orthorhombic RbO (001) grown on trigonal ZrS2 (0001) by ML-r2SCAN+rVV10 with HSE06 band edges => valence-band offset (film minus the substrate) 0.66 eV
monoclinic Nb2Se (001)/hexagonal MnTe (11-20) stack by ML-r2SCAN+rVV10 with HSE06 band edges (remark: this method failed a lab check) => n-type barrier height 0.49 eV
amorphous Ge29Se32As39 by ML-r2SCAN+rVV10 (remark: a learned potential made the glass) => per-atom formation energy -0.03 eV atom⁻¹
Sr2AgIn3Ga4 (P-4m2) by ML-r²SCAN => predicted band gap Eg 0.00 eV
amorphous La57Si26C17 oxynitride with 44% N by ML-r2SCAN with HSE06's shift (remark: a learned potential made the glass; this method failed a lab check) => predicted E_Tauc 3.63 eV
In0.58Ga0.27Y0.15O1.5 glass by ML-r2SCAN+rVV10 (remark: a learned potential made the glass) => per-atom formation energy -2.14 eV atom⁻¹
Ta0.9Sc0.06Mg0.04O2.38 glass by ML-r2SCAN+rVV10 (remark: a learned potential made the glass) => per-atom formation energy -3.07 eV atom⁻¹
Zn2Ba11O13 (P4_32_12, tetragonal) by ML-HSE => E_form -2.38 eV atom⁻¹
Zn4Ga3B3O13 (P-43n, cubic) by ML-r²SCAN => average electron effective mass 0.41 m_0
Ga0.55In0.45Ox glass by ML-r²SCAN (remark: a learned potential made the glass) => low-frequency dielectric constant 13.7
MgZn3Te4 (I-42m), at 300 K by ML-r2SCAN+rVV10 => monoisotopic lattice thermal conductivity 13.1 W/m·K
Pm-3m ScAl3(100) on Fd-3m HfMo2(110) by ML-r2SCAN+rVV10 (remark: this method failed a lab check) => separation work 4.05 J m⁻²